# Values estimated by a neural network

ML-DFT (r2SCAN) run on HfO2 (3-1-21) surface (R-3) finished: surface energy per unit area = 1.21 J m⁻²
ML-DFT (r2SCAN) run on CuAs4O11 (P-1) finished: shear modulus of elasticity = 58 GPa
ML-hybrid DFT (HSE06) run on MgIr2O4 (P42/mbc) finished: high-frequency relative permittivity = 5.66
ML-DFT (r2SCAN) run on Co7Si4 (100) surface (C2/m) finished: work function Φ = 4.57 eV
ML-DFT (r2SCAN) run on Hf3PtO8 (P1) finished: predicted band gap = 2.24 eV
ML-hybrid DFT (HSE06) run on Lu2(CsGaO3)3 (P63/m) finished: predicted band gap = 4.81 eV
ML-DFT (r2SCAN) run on Nb2PdSe5 (C2/m) finished: intraband plasma frequency = 1.26 eV
ML-r2SCAN+rVV10 with HSE06 band edges run on GaSb (110) (F-43m) covered by TbVO4 (100) (I41/amd) (remark: 4f levels left out) finished: hole barrier from TbVO4 into GaSb = -4.19 eV
ML-r2SCAN+rVV10 run on Ba3CdGa (130) surface (Cmcm) finished: work function Φ = 2.51 eV
ML-DFT (r2SCAN) run on crystalline VN deposited on amorphous HfSiO4, with 4.5 O/nm² at the interface (remark: a learned potential made the glass) finished: unrelaxed W_sep = 2.16 J m⁻²
ML-DFT (r2SCAN) run on V12SnGeP8 (Cmcm) finished: intraband plasma frequency = 1.69 eV
ML-r2SCAN+rVV10 with HSE06 band edges run on AlSb (110) (F-43m) covered by AlInP2 (112) (P-4m2) [zincblende (110)], coincidence cell 2 finished: hole barrier from AlInP2 into AlSb = -0.62 eV
ML-hybrid DFT (HSE06) run on YC3N5 (P21/m), substitutional Mg impurity at the C site (remark: further charges may be stable) finished: (0/+) thermodynamic transition level above the valence band edge = 1.19 eV
ML-r2SCAN+rVV10 run on PdCu3 (111) (Pm-3m) on top of NiSi2 (111) (Fm-3m) (remark: this method failed a lab check) finished: interfacial work of separation = 2.90 J m⁻²
ML-r2SCAN+D3 run on gallium-germanium-selenium-sulfur glass (8 at.% Ga, 12 at.% Ge, 45 at.% Se and 35 at.% S) (remark: a learned potential made the glass) finished: energy of formation (E_form) = -0.15 eV per atom
ML-hybrid DFT (HSE06) run on amorphous Si90Mg10 oxide (remark: a learned potential made the glass) finished: predicted electronic gap counting tail states = 5.90 eV